# Properties predicted by machine learning for possibly hypothetical materials

With ML-r2SCAN with HSE06 band edges, we obtain for Zr at the Y position (Zr<sub>Y</sub>) in Y<sub>3</sub>CuGeSe<sub>7</sub> (space group No. 173) (remark: further charges may be stable) a transition level above valence band (+1/0) of 1.67 eV.
Calculations on RbU<sub>2</sub>Zr<sub>4</sub>P<sub>3</sub>Te<sub>6</sub> (space group No. 12) with ML-r2SCAN, from the Fermi surface yield a mean plasma frequency of 1.95 eV.